Crystal	Method	Remark	Result
La0.5Bi0.5LuO3/CaHf0.5Ti0.5O3 on SrTiO3(001)	an ML model of a dielectric-dependent hybrid + spin-orbit coupling	this method failed a lab check	band offset VBM(La₀.₅Bi₀.₅LuO₃) − VBM(CaHf₀.₅Ti₀.₅O₃) 1.38 eV
β-ScLuO₃/β-Ga₂O₃ heterojunction, (010) orientation, at the in-plane lattice constant of β-Al₀.₅Ga₁.₅O₃	an ML model of a dielectric-dependent hybrid + spin-orbit coupling	this method failed a lab check	band offset VBM(β-ScLuO₃) − VBM(β-Ga₂O₃) 0.64 eV
KNbₓSb₁₋ₓO₃ (x = 0.5)/LaScO₃ heterojunction, (001) orientation, at the in-plane lattice constant of SrHfO₃	an ML model of a dielectric-dependent hybrid + spin-orbit coupling	this method failed a lab check	band offset VBM(KNb₀.₅Sb₀.₅O₃) − VBM(LaScO₃) -0.11 eV
La0.5Y0.5Al0.25Sc0.75O3/AgSbO3 on LaGaO3(001)	an ML model of a dielectric-dependent hybrid + spin-orbit coupling	this method failed a lab check	band offset VBM(La₀.₅Y₀.₅Al₀.₂₅Sc₀.₇₅O₃) − VBM(AgSbO₃) -0.71 eV
SrₓPb₁₋ₓZrO₃ (x = 0.5)/PbZrO₃ heterojunction, (001) orientation, at the in-plane lattice constant of PbSnO₃	an ML model of a dielectric-dependent hybrid + spin-orbit coupling	this method failed a lab check	band offset VBM(Sr₀.₅Pb₀.₅ZrO₃) − VBM(PbZrO₃) 0.03 eV
KNbₓSb₁₋ₓO₃ (x = 0.25)/CaSnO₃ heterojunction, (001) orientation, at the in-plane lattice constant of LaScO₃	an ML model of a dielectric-dependent hybrid + spin-orbit coupling	this method failed a lab check	band offset VBM(KNb₀.₂₅Sb₀.₇₅O₃) − VBM(CaSnO₃) 0.41 eV
KTaO₃/CaZrO₃ heterojunction, (001) orientation, at the in-plane lattice constant of Sr₀.₅Ca₀.₅HfO₃	an ML model of a dielectric-dependent hybrid + spin-orbit coupling	this method failed a lab check	band offset VBM(KTaO₃) − VBM(CaZrO₃) 0.42 eV
junction between AgTaO3 and BiAl0.25Sc0.75O3 grown on LSAT(001)	an ML model of a dielectric-dependent hybrid + spin-orbit coupling	this method failed a lab check	band offset VBM(AgTaO₃) − VBM(BiAl₀.₂₅Sc₀.₇₅O₃) -0.21 eV
β-AlGaO₃/β-(AlₓGa₁₋ₓ)₂O₃ (x = 0.75) heterojunction, (001) orientation, at the in-plane lattice constant of β-Ga₂O₃	an ML model of a dielectric-dependent hybrid + spin-orbit coupling	this method failed a lab check	band offset VBM(β-AlGaO₃) − VBM(β-Al₁.₅Ga₀.₅O₃) 0.17 eV
PbTiO₃/BaₓPb₁₋ₓTiO₃ (x = 0.5) heterojunction, (001) orientation, at the in-plane lattice constant of SrTiO₃	an ML model of a dielectric-dependent hybrid + spin-orbit coupling	this method failed a lab check	band offset VBM(PbTiO₃) − VBM(Ba₀.₅Pb₀.₅TiO₃) 0.13 eV
CaSnₓGe₁₋ₓO₃ (x = 0.75)/NaTaₓSb₁₋ₓO₃ (x = 0.25) heterojunction, (001) orientation, at the in-plane lattice constant of SrTiO₃	an ML model of a dielectric-dependent hybrid + spin-orbit coupling	this method failed a lab check	band offset VBM(CaSn₀.₇₅Ge₀.₂₅O₃) − VBM(NaTa₀.₂₅Sb₀.₇₅O₃) 0.12 eV
LaₓY₁₋ₓLuO₃ (x = 0.5)/AgNbO₃ heterojunction, (001) orientation, at the in-plane lattice constant of SrTiO₃	an ML model of a dielectric-dependent hybrid + spin-orbit coupling	this method failed a lab check	band offset VBM(La₀.₅Y₀.₅LuO₃) − VBM(AgNbO₃) -0.30 eV
β-AlInₓGa₁₋ₓO₃ (x = 0.25)/β-AlGaO₃ heterojunction, (−201) orientation, at the in-plane lattice constant of β-AlIn₀.₂₅Ga₀.₇₅O₃	an ML model of a dielectric-dependent hybrid + spin-orbit coupling	this method failed a lab check	band offset VBM(β-AlIn₀.₂₅Ga₀.₇₅O₃) − VBM(β-AlGaO₃) 0.16 eV
β-(InₓGa₁₋ₓ)₂O₃ (x = 0.125)/β-AlInₓGa₁₋ₓO₃ (x = 0.25) heterojunction, (−201) orientation, at the in-plane lattice constant of β-AlGaO₃	an ML model of a dielectric-dependent hybrid + spin-orbit coupling	this method failed a lab check	band offset VBM(β-In₀.₂₅Ga₁.₇₅O₃) − VBM(β-AlIn₀.₂₅Ga₀.₇₅O₃) 0.21 eV
PbZrO₃/SrₓPb₁₋ₓHfO₃ (x = 0.5) heterojunction, (001) orientation, at the in-plane lattice constant of NaTa₀.₅Sb₀.₅O₃	an ML model of a dielectric-dependent hybrid + spin-orbit coupling	this method failed a lab check	band offset VBM(PbZrO₃) − VBM(Sr₀.₅Pb₀.₅HfO₃) 0.06 eV
β-Al0.5In0.25Ga1.25O3/β-Al1.25Ga0.75O3 on β-Al1.5Ga0.5O3(010)	an ML model of a dielectric-dependent hybrid + spin-orbit coupling	this method failed a lab check	band offset VBM(β-Al₀.₅In₀.₂₅Ga₁.₂₅O₃) − VBM(β-Al₁.₂₅Ga₀.₇₅O₃) 0.25 eV
PbHfₓSn₁₋ₓO₃ (x = 0.5)/KTaₓSb₁₋ₓO₃ (x = 0.5) heterojunction, (001) orientation, at the in-plane lattice constant of LaScO₃	an ML model of a dielectric-dependent hybrid + spin-orbit coupling	this method failed a lab check	band offset VBM(PbHf₀.₅Sn₀.₅O₃) − VBM(KTa₀.₅Sb₀.₅O₃) 0.96 eV
BaₓCa₁₋ₓZrO₃ (x = 0.5)/PbZrₓTi₁₋ₓO₃ (x = 0.75) heterojunction, (001) orientation, at the in-plane lattice constant of LaYO₃	an ML model of a dielectric-dependent hybrid + spin-orbit coupling	this method failed a lab check	band offset VBM(Ba₀.₅Ca₀.₅ZrO₃) − VBM(PbZr₀.₇₅Ti₀.₂₅O₃) -1.12 eV
PbSnO₃/KNbO₃ heterojunction, (001) orientation, at the in-plane lattice constant of LaInO₃	an ML model of a dielectric-dependent hybrid + spin-orbit coupling	this method failed a lab check	band offset VBM(PbSnO₃) − VBM(KNbO₃) 0.18 eV
LaAlO₃/PbTiO₃ heterojunction, (001) orientation, at the in-plane lattice constant of CaZr₀.₂₅Hf₀.₇₅O₃	an ML model of a dielectric-dependent hybrid + spin-orbit coupling	this method failed a lab check	band offset VBM(LaAlO₃) − VBM(PbTiO₃) -1.09 eV
NaSbO₃/SrₓCa₁₋ₓTiO₃ (x = 0.5) heterojunction, (001) orientation, at the in-plane lattice constant of SrTiO₃	an ML model of a dielectric-dependent hybrid + spin-orbit coupling	this method failed a lab check	band offset VBM(NaSbO₃) − VBM(Sr₀.₅Ca₀.₅TiO₃) -1.07 eV
K0.5Ag0.5NbO3/KTa0.5Nb0.5O3 on BaTiO3(001)	an ML model of a dielectric-dependent hybrid + spin-orbit coupling	this method failed a lab check	band offset VBM(K₀.₅Ag₀.₅NbO₃) − VBM(KTa₀.₅Nb₀.₅O₃) 0.38 eV
Ba₀.₅Ca₀.₅Sn₀.₅Ti₀.₅O₃/PbHfₓTi₁₋ₓO₃ (x = 0.75) heterojunction, (001) orientation, at the in-plane lattice constant of SrTiO₃	an ML model of a dielectric-dependent hybrid + spin-orbit coupling	this method failed a lab check	band offset VBM(Ba₀.₅Ca₀.₅Sn₀.₅Ti₀.₅O₃) − VBM(PbHf₀.₇₅Ti₀.₂₅O₃) -1.42 eV
SrHfO₃/YScₓLu₁₋ₓO₃ (x = 0.5) heterojunction, (001) orientation, at the in-plane lattice constant of CaSnO₃	an ML model of a dielectric-dependent hybrid + spin-orbit coupling	this method failed a lab check	band offset VBM(SrHfO₃) − VBM(YSc₀.₅Lu₀.₅O₃) -0.86 eV